Estimates from a network trained on simulations for known or invented materials

ML-r2SCAN+rVV10 with HSE06 band edges gives the rhombohedral TlBiS2 (0001)/monoclinic LuTaO4 (11-1) interface a valence offset (film less substrate) of 3.9 eV.
ML-r2SCAN+rVV10 with HSE06 band edges predicts that the rhombohedral Bi2Te2Se (0001)/trigonal SrZn2As2 (0001) interface has a valence offset (film less substrate) of -1.0 eV.
ML-r2SCAN+rVV10 with HSE06 band edges predicts that the tetragonal Ba2ZnN2 (001)/monoclinic Cu2GeSe3 (010) interface has a valence offset (film less substrate) of 0.1 eV.
ML-r2SCAN+rVV10 with HSE06 band edges predicts that F-43m InP(110) on F-43m ZnSe(110) has a valence offset (film less substrate) of 0.4 eV.
ML-r2SCAN+rVV10 with HSE06 band edges predicts that Pmc21 InGaN2(010) [wurtzite (10-10)] on Fm-3m NaCl(100) has a valence offset (film less substrate) of 2.7 eV.
ML-r2SCAN+rVV10 with HSE06 band edges predicts that the rhombohedral Ge4As2Te7 (0001)/tetragonal SnF4 (001) interface, lattice match 2 has a valence offset (film less substrate) of 5.6 eV.
ML-r2SCAN+rVV10 with HSE06 band edges gives the sillenite Bi12GeO20 (110)/SiO2 (001) [P41212] interface, lattice match 2 a valence offset (film less substrate) of 2.0 eV.
ML-r2SCAN+rVV10 with HSE06 band edges predicts that the cubic Cu3TaS4 (100)/cubic C (111) interface has a valence offset (film less substrate) of 0.7 eV.
ML-r2SCAN+rVV10 with HSE06 band edges predicts that the trigonal MgCl2 (0001)/rhombohedral NaErS2 (10-11) interface, lattice match 3 (remark: 4f levels left out) has a valence offset (film less substrate) of -3.4 eV.
ML-r2SCAN+rVV10 with HSE06 band edges predicts that the tetragonal CuInSe2 (110)/cubic SrO (100) interface has a valence offset (film less substrate) of 1.4 eV.
ML-r2SCAN+rVV10 with HSE06 band edges predicts that the perovskite GdScO3 (001)/cubic ScN (100) interface (remark: 4f levels left out) has a valence offset (film less substrate) of -2.4 eV.
ML-r2SCAN+rVV10 with HSE06 band edges predicts that the aragonite-type LaBO3 (100)/wurtz-stannite AgCd2GaS4 (100) interface has a valence offset (film less substrate) of -1.6 eV.
ML-r2SCAN+rVV10 with HSE06 band edges gives the hexagonal AlN (10-10)/tetragonal Bi2O2Se (112) interface a valence offset (film less substrate) of -1.0 eV.
ML-r2SCAN+rVV10 with HSE06 band edges predicts that the rhombohedral AlF3 (10-14)/γ-Bi2MoO6 (100) interface has a valence offset (film less substrate) of -3.2 eV.
ML-r2SCAN+rVV10 with HSE06 band edges predicts that the tetragonal InGaAs2 (100) [zincblende (110)]/hexagonal ZnO (10-10) interface has a valence offset (film less substrate) of 2.1 eV.
ML-r2SCAN+rVV10 with HSE06 band edges gives the rhombohedral YOF (0001)/rhombohedral RbYS2 (0001) interface a valence offset (film less substrate) of -5.1 eV.
ML-r2SCAN+rVV10 with HSE06 band edges predicts that the orthorhombic BaBr2 (100)/chalcopyrite MgGeP2 (001) interface, lattice match 2 has a valence offset (film less substrate) of -2.3 eV.
ML-r2SCAN+rVV10 with HSE06 band edges predicts that the orthorhombic TlAgTe (001)/cubic Rb2Te (110) interface, lattice match 2 has a valence offset (film less substrate) of 0.7 eV.
ML-r2SCAN+rVV10 with HSE06 band edges gives the rhombohedral MnTiO3 (10-14)/rutile CoF2 (100) interface a valence offset (film less substrate) of 0.7 eV.
ML-r2SCAN+rVV10 with HSE06 band edges predicts that the tetragonal ZnGa2Te4 (100)/cubic InP (100) interface has a valence offset (film less substrate) of 0.5 eV.
ML-r2SCAN+rVV10 with HSE06 band edges gives the zinc-blende ZnTe (110)/tetragonal CaO2 (001) interface a valence offset (film less substrate) of 1.3 eV.
ML-r2SCAN+rVV10 with HSE06 band edges predicts that the InSe (0001) [P63/mmc]/β-FeSi2 (010) interface has a valence offset (film less substrate) of -0.4 eV.
ML-r2SCAN+rVV10 with HSE06 band edges predicts that the rhombohedral LaAlO3 (11-20)/cubic CaS (100) interface, lattice match 2 has a valence offset (film less substrate) of -2.0 eV.
ML-r2SCAN+rVV10 with HSE06 band edges gives the monoclinic Al2O3 (100)/orthorhombic Bi2GeO5 (110) interface, lattice match 2 a valence offset (film less substrate) of -0.6 eV.
ML-r2SCAN+rVV10 with HSE06 band edges predicts that the tetragonal PbClF (001)/tetragonal HfO2 (001) interface has a valence offset (film less substrate) of 0.8 eV.
ML-r2SCAN+rVV10 with HSE06 band edges predicts that the trigonal CaMg2N2 (10-11)/trigonal ZrS2 (0001) interface has a valence offset (film less substrate) of 0.9 eV.
ML-r2SCAN+rVV10 with HSE06 band edges gives the rhombohedral NaScO2 (0001)/orthorhombic BaSi2O5 (100) interface a valence offset (film less substrate) of 1.8 eV.
ML-r2SCAN+rVV10 with HSE06 band edges predicts that the cubic ZnSe2 (100)/α-Ge3N4 (10-10) interface has a valence offset (film less substrate) of 1.2 eV.
ML-r2SCAN+rVV10 with HSE06 band edges gives C2/m ZnV2O6(10-1) on Fd-3m Ge(110), fit 2 a valence offset (film less substrate) of -3.1 eV.
ML-r2SCAN+rVV10 with HSE06 band edges predicts that the SnSe (010) [Cmcm]/orthorhombic YCuS2 (101) interface has a valence offset (film less substrate) of 1.2 eV.
ML-r2SCAN+rVV10 with HSE06 band edges gives the orthorhombic AlTaO4 (010)/hexagonal InGaO3 (10-12) interface a valence offset (film less substrate) of 0.5 eV.
ML-r2SCAN+rVV10 with HSE06 band edges gives Pnnm CaCl2(010) on Fd-3m Si(100) a valence offset (film less substrate) of -3.7 eV.